The numbers that follow are not calculations or measurements: all are machine-learned estimates of what the specified method would give. Some random noise has been added.

For Cu on the C sublattice and a substitutional Zn atom side by side in diamond, the pair binding strength (energy by which the neutral pair lies below its separate neutral constituents) at the ML-predicted HSE06 level of theory is about 1.6 eV.
Property: dopant segregation energy; system: an interstitial Ag atom sitting between the Er3Si5 film and the Si(110) surface (remark: an idealized interface); ML-predicted r2SCAN value: -3.3 eV.
The ML-predicted HSE06 functional places the binding energy of the added interstitial for Si containing an extra B atom between lattice sites attached to a single Se3V defect (remark: all defects neutral) at 1.2 eV.
Our ML-predicted HSE06 estimate of the pair dissociation energy (energy needed to split the neutral pair into isolated neutral defects) for Hf0.5Zr0.5O2 in hafnia's polar orthorhombic form, with Hf and Zr in alternate (001) planes containing an empty Hf lattice site and N occupying one O site as nearest neighbours is 2.2 eV.
The value we adopt for the ML-predicted HSE06 defect-pair binding energy of monolayer WS2 with the Ti-on-W substitution sitting right next to one Cu atom in place of a host W atom (remark: all defects neutral) is 0.7 eV.
Our ML-predicted r2SCAN estimate of the energy of segregation (dopant at the optimal interface site minus dopant in the semiconductor) for the S_Ge substitutional defect at the buried interface of RhSi-covered Ge(001) (remark: an idealized interface) is -2.47 eV.
Here the bulk-to-interface transfer energy (dopant energy at the best interface site minus that in the semiconductor) for an interstitial Pd atom at the interface of Si(111) with an overlayer of ReSi (remark: an idealized interface) is given by ML-predicted r2SCAN as -1.4 eV.
The best-site segregation energy (interface minus semiconductor interior) obtained with ML-predicted r2SCAN for the W_i defect at the plane of contact between Pt2Ge and Ge(001) (remark: an idealized interface) is -2.97 eV.
The ML-predicted HSE06 prediction for the interstitial-to-cluster binding energy of a dopant-vacancy complex of composition Te3V in Ge (Fd-3m) with an extra Al atom between lattice sites attached (remark: all defects neutral) is about 1.6 eV.
The predicted relaxed work of separation (impurity left on the energetically preferred surface) for the Tl(0001)/B-ended TaB2(0001) (aluminium diboride structure) boundary decorated with 5.4 atoms of O per square nanometre (remark: this method has passed no lab check, and failed one on pairs that react), using ML-predicted r2SCAN+rVV10, is 1.19 J/m2.
The predicted best-site segregation energy (interface minus semiconductor interior) for a single Mo interstitial at the interface of amorphous ErLaO3 on Si(001) (remark: an idealized interface; a learned potential made the glass), using ML-predicted r2SCAN, is -4.1 eV.
With the ML-predicted HSE06 functional, the pairwise binding energy for Si on the O sublattice next to one Cl atom in an interstitial position in Y2O3 (Ia-3) (remark: all defects neutral) works out to about 1.61 eV.
When the Mo(110)-on-N-ended ε-Fe2N-type Ta2N(11-21) interface carrying 11.8 atoms/nm² of Mn (remark: not checked against measurements) is treated with ML-predicted r2SCAN, the interfacial work of separation is 3.8 J/m².
At the ML-predicted HSE06 level, the total cluster binding energy for the vacancy-dopant cluster GaAs2V in silicon (remark: all defects neutral) is about 4.67 eV.
With exchange and correlation described by ML-predicted r2SCAN+rVV10, the work of separation (relaxed separated slabs minus the joined interface, per unit area, with the impurity on its preferred side) for the Pb(111)/B-ended aluminium diboride-type TaB2(0001) interface after the addition of Mn at a dose of 2.7e14 cm^-2 (remark: this method has passed no lab check, and failed one on pairs that react) is about 1.92 J/m2.
